Predictions of a model fitted to DFT for real and hypothetical materials

Q: What does ML-r2SCAN meta-GGA give for BaLi<sub>2</sub>Sn<sub>2</sub>GeS<sub>7</sub> in Pnma (at 300 K)?
A: The isotopically pure lattice thermal conductivity is 0.94 W/(m K).

Task: estimate the ML-r²SCAN+rVV10 with HSE06 band edges result for a film of tetragonal Zn<sub>3</sub>P<sub>2</sub>(100) on orthorhombic Bi<sub>2</sub>SiO<sub>5</sub>(100), coincidence cell 4.
Answer: valence offset (film less substrate) 2.72 eV

Q: What does ML-r²SCAN+U+rVV10 give for Nd<sub>2</sub>Cu<sub>5</sub>Si<sub>2</sub>GeO<sub>15</sub> in P2<sub>1</sub> (remark: 4f levels left out)?
A: The estimated band gap is 0.59 eV.

Task: estimate the ML-r²SCAN+rVV10 result for the (112) surface of Ag2InAlTe4 in I-4.
Answer: surface energy 0.49 J/m2